ML-HSE06 gives the alpha-lithium oxide(110) surface (from the bulk band edges) an ionisation energy of 5.80 eV.